Calculated results with some random noise added

{"formula": "α-Al2O3", "sg": "R-3c", "case": "Si_Al-H_i pair", "xc": "approximate HSE06", "remark": "Si_Al–H_i(-2) has rearranged away from the named sites", "binding energy (positive if they attract) (Si_Al(-1) + H_i(-1) → Si_Al–H_i(-2)) [eV]": 1.27}
{"formula": "bixbyite In2O3", "sg": "Ia-3", "case": "nearest-neighbour pair of O at an interstitial site and the W_In substitutional defect", "xc": "approximate HSE06", "binding energy of the complex formed via W_In(+3) + O_i(-2) → W_In–O_i(+1) [eV]": 3.21}
{"formula": "alpha-quartz SiO2", "case": "zirconium at a silicon site beside a tin atom occupying a silicon site", "xc": "approximate HSE06", "reaction energy gain for Sn_Si(0) + Zr_Si(0) → Sn_Si–Zr_Si(0) [eV]": -0.19}
{"formula": "diamond", "case": "nearest-neighbor pair of Sn at a C site and Sn on the C site", "xc": "approximate HSE06", "remark": "Sn_C–Sn_C(+1) may not be converged", "binding energy (positive if they attract) (Sn_C(0) + Sn_C(0) + h⁺ → Sn_C–Sn_C(+1)) [eV]": -2.19}